ML-HSE06 with spin–orbit coupling predicts that the GaAsSb (Sb fraction 0.9375)/AlAsP (P fraction 0.625) heterojunction, pseudomorphic on GaAs(001) (remark: this method failed a lab check) has a barrier height for holes going from GaAs0.0625Sb0.9375 to AlAs0.375P0.625 of 1.86 eV.
ML-DD-RSH-CAM gives an oxygen-on-fluorine antisite defect (O_F) in WBaTeO5F2 in P21/c, #14 (remark: further charges may be stable) a (+1/0) charge transition level above the VBM of 2.11 eV.
ML-r2SCAN+rVV10 predicts that Ag6B6TeSe2S9 in Pc, #7 (at a temperature of 300 K) has a monoisotopic lattice thermal conductivity of 0.67 W m-1 K-1.
ML-HSE06 hybrid DFT gives MgYB5O10 in P21/c, #14 an estimated bandgap energy of 7.78 eV.
an ML model of the study of adsorption in HSE06 (starting from r2SCAN's structures) gives a (011)-oriented surface of Na2Ba4O in P21/m, #11 a H adsorption energy (HSE06) of -0.59 eV.
an ML model of a dielectric-dependent hybrid with spin–orbit coupling predicts that the AgTa0.25Nb0.75O3/BaSn0.5Ge0.5O3 heterojunction, pseudomorphic on KTa0.25Nb0.75O3(001) (remark: this method failed a lab check) has a barrier height for holes going from AgTa0.25Nb0.75O3 to BaSn0.5Ge0.5O3 of 0.70 eV.
ML-r2SCAN meta-GGA gives W3V deposited on HfO2 (remark: a learned potential made the glass) a W_sep (unrelaxed) of 3.11 J/m^2.
ML-r2SCAN+rVV10 gives Cd2Ag4Ge2TeSe7 in C2/c (remark: without LO-TO splitting) a highest Γ-point phonon frequency of 273 cm⁻¹.